1. NaYOsH6 (space group F-43m, #216): ML-DFT (r2SCAN) shear modulus 50 GPa
2. Sr3AgLa4 (space group Pmmn, #59): ML-DFT (r2SCAN) shear modulus 11.0 GPa
3. PbLa2ZrO7 (space group Imma, #74): ML-DFT (r2SCAN) shear modulus 75 GPa
4. Ac6MnFe3N8 (space group Cmcm, #63): ML-DFT (r2SCAN) shear modulus 62 GPa